Q: What does ML-r2SCAN+rVV10 give for GeInLiS4 [Cmm2]?
A: The conduction-band effective mass is 0.49 m₀.